Machine-learning estimates, not calculations

[ML-estimated r2SCAN+rVV10] Nb(110) bonded to Al₂SiO₅(101) (remark: this method failed a lab check: a work of adhesion's change between two substrates): work of separation W_sep = 1.6 J/m²
[ML-estimated r2SCAN+rVV10] hexagonal MoP(101̄0) on top of α-V₃S(100): work of separation W_sep = 3.6 J/m²
[ML-estimated r2SCAN+rVV10] TaN(101̄0) [P6̄2m] on top of rhombohedral Ba₃As₂O₈(011̄2) (remark: this method failed a lab check: work of separation): work of separation W_sep = 1.3 J/m²
[ML-estimated r2SCAN+rVV10] body-centered cubic Na(100) on top of hexagonal YSi₂(101̄1): work of separation W_sep = 0.8 J/m²
[ML-estimated r2SCAN+rVV10] Cu3Au-type HfIr₃(111) on top of orthorhombic SiS₂(100) (remark: this method failed a lab check: work of separation): work of separation W_sep = 2.3 J/m²
[ML-estimated r2SCAN+rVV10] face-centered cubic Pd(111) on top of hexagonal LaZn₅(0001): work of separation W_sep = 4 J/m²
[ML-estimated r2SCAN+rVV10] hexagonal SrPd₅(0001) on top of face-centered cubic Rh(110): work of separation W_sep = 3.9 J/m²
[ML-estimated r2SCAN+rVV10] tetragonal Ta₅Si₃(101) on top of CsCl-type TbMg(110): work of separation W_sep = 2.7 J/m²
[ML-estimated r2SCAN+rVV10] Pa-3 PdSb2(100) on P63/mmc LiO(10-12) (remark: this method failed a lab check: work of separation): work of separation W_sep = 1.1 J/m²
[ML-estimated r2SCAN+rVV10] hexagonal V₂AlC(0001) on top of orthorhombic inverse perovskite Sr₃SiO(100) (remark: this method failed a lab check: work of separation): work of separation W_sep = 1.4 J/m²
[ML-estimated r2SCAN+rVV10] CaCu5-type YCo₅(112̄1) on top of cubic CoAl(100): work of separation W_sep = 4.8 J/m²
[ML-estimated r2SCAN+rVV10] P21/m Pt6Si5(001) on I4/m CsAgO(101) (remark: this method failed a lab check: work of separation): work of separation W_sep = 0.6 J/m²
[ML-estimated r2SCAN+rVV10] orthorhombic ScGe₂(010) on top of rhombohedral Ba₃As₂O₈(011̄2) (remark: this method failed a lab check: work of separation): work of separation W_sep = 1.1 J/m²
[ML-estimated r2SCAN+rVV10] WC-type ZrTe(101̄1) on top of orthorhombic PdSi(101): work of separation W_sep = 2.3 J/m²
[ML-estimated r2SCAN+rVV10] rhombohedral Sr₂NI(101̄4) on top of orthorhombic CsO(011): work of separation W_sep = 0.2 J/m²
[ML-estimated r2SCAN+rVV10] Pm-3m VTc(111) on Fm-3m VN(100): work of separation W_sep = 3.1 J/m²
[ML-estimated r2SCAN+rVV10] monoclinic Hf₂Te(100) on top of β-BiF₃(010) (remark: this method failed a lab check: work of separation): work of separation W_sep = 1.3 J/m²
[ML-estimated r2SCAN+rVV10] trigonal Ti₆O(0001) on top of trigonal La₂O₃(0001) (remark: this method failed a lab check: work of separation): work of separation W_sep = 2.3 J/m²
[ML-estimated r2SCAN+rVV10] orthorhombic PtGe(011) on top of monoclinic Ir₄Si₅(001): work of separation W_sep = 2.8 J/m²
[ML-estimated r2SCAN+rVV10] B2 LiTl(100) on top of cubic perovskite KMgH₃(100) (remark: this method failed a lab check: work of separation): work of separation W_sep = 0.4 J/m²
[ML-estimated r2SCAN+rVV10] trigonal Ni₂In₃(101̄0) on top of M'-type GdTaO₄(001) (remark: this method failed a lab check: work of separation): work of separation W_sep = 0.8 J/m²
[ML-estimated r2SCAN+rVV10] P-6m2 WC(10-10) on R-3m CdCN2(01-12) (remark: this method failed a lab check: work of separation): work of separation W_sep = 1.1 J/m²
[ML-estimated r2SCAN+rVV10] hexagonal MoC(112̄0) on top of trigonal MgBe₂N₂(0001) (remark: this method failed a lab check: work of separation): work of separation W_sep = 2.1 J/m²
[ML-estimated r2SCAN+rVV10] orthorhombic Ni₂Si(001) on top of D03 LaMg₃(100): work of separation W_sep = 3 J/m²